compound	symmetry	system	method	result
hexagonal ordered CdSnSb₁.₁₂₅As₀.₃₇₅P₀.₅	P6₃mc	-	ML-r²SCAN+rVV10	Tr(κL)/3 of the isotopically pure material at 300 K (BTE, r2SCAN functional) 2.7 W/m-K
tetragonal Sr₂OS	P4/nmm	-	ML-DFT-r2SCAN	Tr(κL)/3 of the isotopically pure material at 300 K (BTE, r2SCAN functional) 5 W/m-K
trigonal LaTbTeO₆	P-31c	T = 300 K	ML-DFT-r2SCAN	κ_lat without phonon-isotope scattering 5 W/m-K
SiF4	I41/a	at 300 K	ML-r²SCAN+U	κ_lat without phonon-isotope scattering 1.6 W/m-K
orthorhombic Mn₂(PO₄)(OH)	Pnma	T = 300 K	ML-DFT-r2SCAN	κ_lat without phonon-isotope scattering 2.7 W/m-K
orthorhombic LiSeZn	Pnma	T = 300 K	ML-r²SCAN+rVV10	κ_lat without phonon-isotope scattering 3 W/m-K
SrGaTeSe	P1	temperature: 300	ML-r²SCAN+rVV10	Tr(κL)/3 of the isotopically pure material at 300 K (BTE, r2SCAN functional) 1.1 W/m-K
orthorhombic Ca₂MgS₃	Pnma	-	ML-r²SCAN+rVV10	Tr(κL)/3 of the isotopically pure material at 300 K (BTE, r2SCAN functional) 4 W/m-K